Estimates, from a fitted model

Each compound, then its ML-estimated Debye temperature [kelvin]
V4Si3Hg3Te16S3 | 150
Au0.4Pd0.6Te2 | 190
O13Zn | 270
CeAlPd2 | 210
Zr2.2Ni2Sn0.8 | 340
Yb3C2 | 220
PbCo4Mg4 (#55) | 310
Rh0.1Ir0.9 | 410
SrSb2O4 (#135) | 240
Co2MgCeYb2Si4 | 330
Sr2CuTe0.19W0.81O6 (#87) | 370
RhGdBi2 | 180
Y3Pd7 | 280
LuAs2Ru2 | 280
TiPd2.3Au0.7 | 310
Pt2Er3Ho2 | 170
Hf2Tb2S7 | 290
Ti2AlC0.31N0.69 | 720
SnW2O8 | 310
Rh3Pt5SnRe6 | 340
LaPPt2 | 220
NiY2CaO5 | 450
MnGaAu | 230
NdB2Rh2N | 380
CrW6Zr6 | 290
V0.15Hf0.85 | 200
Rh3Ga2S2 | 340
Tl2InTe (#225) | 110
Ce8Sb2O15 | 360
SrF1.9H0.1 | 370
TlDyS2 | 210
HfPr3Sb5 | 230